Output of a DFT surrogate for known or invented materials:

a-Zn0.9Nd0.1O1.05 deposited on Ge7Sn was studied in ML-r2SCAN with hybrid band edges (remark: a learned potential made the glass; this method failed a lab check; 4f levels left out), where its electron barrier height equals 0.78 eV.
a-Hf0.7Al0.3O1.85 deposited on Ga2AsSb was studied in ML-r2SCAN with hybrid band edges (remark: a learned potential made the glass; this method failed a lab check), where its electron barrier height equals 2.67 eV.
a-Nb0.6Zr0.4O2.3 deposited on silicon was studied in ML-r2SCAN with hybrid band edges (remark: a learned potential made the glass; this method failed a lab check), where its electron barrier height equals 0.36 eV.
Within ML-r2SCAN with hybrid band edges, a-GeO0.44N1.04 deposited on gallium nitride (remark: a learned potential made the glass; this method failed a lab check) is found to have an electron barrier height of 0.49 eV.